Surrogate-model predictions (not first-principles results)

We ran ML-r²SCAN+rVV10 on BiNa₃SeS₂ (P2₁3, no. 198) and found that its effective mass of a hole (m*h) is 3.6 m_e. When Pd₁₂Bi₉TmCa₂Li₄₅ (Pmm2, no. 25) is calculated with ML-r²SCAN (remark: 4f levels left out), the estimated band-gap energy is 0.00 eV.